crystal; symmetry; method; result
Na2MoWO7; P2; ML-r2SCAN meta-GGA; hole mass 6.5 m_e
CrZrTiO6; P42nm; ML-r2SCAN+U; hole mass 2.43 m_e
monoclinic Li3Al3Si4Ge2As12; P21, No. 4; ML-r2SCAN meta-GGA; hole mass 0.56 m_e
Li2SrSiTe4; Pna21; ML-r2SCAN meta-GGA; hole mass 0.71 m_e
trigonal KAgPuBr6; P-31c, No. 163; ML-r2SCAN+U; hole mass 7.8 m_e
triclinic Be2US2(VS4)2; P-1, No. 2; ML-r2SCAN meta-GGA; hole mass 3.4 m_e
monoclinic Rb3Ca2PaTe6; C2/m, No. 12; ML-r2SCAN+rVV10; hole mass 1.97 m_e
tetragonal Rh2MoS6; P42/mnm, No. 136; ML-HSE06+SOC; hole mass 0.86 m_e
Cs2Na2CuBi2; R-3m; ML-r2SCAN+rVV10; hole mass 1.48 m_e
orthorhombic Mg2ZnAsP; Cmc21, No. 36; ML-r2SCAN+rVV10; hole mass 0.51 m_e
cubic Cs2HgTe; Fm-3m, No. 225; ML-HSE06 with spin-orbit coupling where it matters, averaged at 300 K, over all directions; mean hole mass in HSE06 0.91 mₑ
monoclinic Ca8V9N12O16; P21/c, No. 14; ML-r2SCAN+U; hole mass 7.1 m_e